Surrogate-model predictions for known or invented materials (not simulated directly)

formula; symmetry; theory; result
orthorhombic Ca3Cu2Zn9; Immm; ML-r²SCAN; imaginary part of the dielectric function at 633 nm 14.8
tetragonal HfPd7As2; I4/mmm; ML-r²SCAN; longitudinal sound velocity 4.52 km s⁻¹
rhombohedral MnIn4P4Se; R3m; ML-GW (G0W0 from HSE06); predicted minimum direct energy gap 1.66 eV
tetragonal Gd3UBr2Cl2O4; I4_1/amd; ML-r²SCAN+U+rVV10 shifted to the HSE06 gap; long-wavelength refractive-index anisotropy 0.079
Ga4IrOsO10; Fmm2; ML-r²SCAN; volume magnetization μ_0M 0.004 T
triclinic Ta3Sr3Sb4As2; P-1; ML-r²SCAN+rVV10; 11 component of the elastic stiffness tensor in Voigt notation 98 GPa
tetragonal K4PbI6; P4_12_12; ML-r²SCAN and r²SCAN+rVV10; ε_ion 4.36
monoclinic C10H6Ni2Hf4; C2/c; ML-r²SCAN + spin-orbit coupling; SOC-induced valence-band spin splitting 0.00 meV
trigonal SrMgFe4O8; P-31m; ML-HSE06; E(lowest non-FM order) − E(FM) -294 meV per magnetic atom
monoclinic Sr2Ag6ZnGa; C2/m; ML-r²SCAN; worst-axis resistivity scaling figure of merit ρ_0 × λ 26.4 ×10⁻¹⁶ Ω m²
orthorhombic LaHf4N6; Cmcm; ML-r²SCAN; interband imaginary permittivity ε″ at 0.75 eV 10.3
tetragonal La2NbAg2; P4/mbm; ML-r²SCAN; lowest plasmon energy 10.9 eV
tetragonal Sc3AsP2; I4/mmm; ML-r²SCAN; lightness (L*) 70.5
Os(0001) bonded to Al-ended 211 MAX-structured Ta2AlC(0001); -; ML-r²SCAN+rVV10; vertical distance across the interface 2.16 Å
Ra2CdO2Br2; C2/m; ML-r²SCAN + spin-orbit coupling; VB spin-splitting coefficient α 0.0000 eV Å
triclinic LiCoBrCl3; P1; ML-r²SCAN+U+rVV10 shifted to the HSE06 gap; direct optical absorption onset E_onset at 10 μm⁻¹ 2.32 eV